Neural-network predictions for real and hypothetical materials (not simulated directly)

We ran ML-r2SCAN on GeIr$_{2}$O$_{6}$ [Cmmm, no. 65] and found that its shear modulus is 114 GPa. We ran ML-DD-r2SCANH with spin-orbit coupling on Y$_{2}$AlN$_{3}$ [Pm$\bar{3}$n, no. 223] and found that its predicted band gap is 1.72 eV. When the (012) surface of WTcPt4 [Pmmn] is calculated with ML-r2SCAN, the work function is 5.18 eV. We ran ML-r2SCAN+U and HSE06 on NiAsO$_{3}$ [P1, no. 1] and found that its static dielectric constant is 8.5.